| compound | symmetry | system | method | remark | result |
|---|---|---|---|---|---|
| Cs3 O8 P2 Y1 | P21 | Zr dopant on an Y site | ML-r²SCAN with HSE06 band edges | further charges may be stable | transition level above valence band (0/-1) 6.20 eV |
| film of IrGe on H-terminated diamond(001) | - | - | ML-r²SCAN with HSE06 band edges | this method failed a lab check | electron barrier 4.91 eV |
| As1 Ga3 P2 | Cc | interstitial H | ML-r²SCAN+rVV10 with HSE06 band edges | further charges may be stable | transition level above valence band (+1/0) 1.12 eV |
| AgCd2GaS4 | I-42m | (001) surface, from the bulk band edges | ML-hybrid DFT (HSE06) | - | ionization energy 6.02 eV |